Predictions of a model fitted to DFT for real and hypothetical materials (not first-principles results)

Compound  Functional  Remark  ΔE_f [eV per atom]
amorphous Si52Sr48 oxynitride with 6% N  ML-DFT (r2SCAN)  a learned potential made the glass  -3.03
Te-Si-Se-As glass (30 at.% Si, 16 at.% Se and 7 at.% As, balance Te)  ML-r2SCAN+D3  a learned potential made the glass  -0.06
silicon aluminum titanium oxide glass (Al/(Si+Al+Ti) = 0.36, Ti/(Si+Al+Ti) = 0.08)  ML-DFT (r2SCAN)  a learned potential made the glass  -2.98
amorphous Ge18As12S70  ML-r2SCAN+D3  a learned potential made the glass  -0.16